Estimates, from a fitted model

Columns: ML-estimated band gap [eV]; ML-estimated shear modulus [GPa]
Cs3Rb2Ni3Sb3S10 = 1.5 10
Ga1.8Cu0.2O2.5 = 3.4 67
Hg0.91Zn0.09Se (F-43m, #216) = 0.46 15
LaSBr (P4/nmm, #129) = 3.6 23
Bi0.59Y0.41VO4 (I41/amd) = 2.6 40
GdAs4HO12 = 5.0 32
Ba2YAl0.6Ga0.4Te5 = 1.3 17
CsLaS1.8Cr0.2O8 = 4.3 19
BrN = 3.3 4.3
GaAgSnS4 = 2.4 18
KTl0.2In0.8Se2 = 2.3 13
GdGa0.15In2.85S6 = 1.4 28
Sr0.3Ba0.7RuWO6 = 1.2 39
PdSe1.9S0.1 = 0.62 21
Tm2GeO5 = 5.5 57
Rb2TiO3 = 4.3 21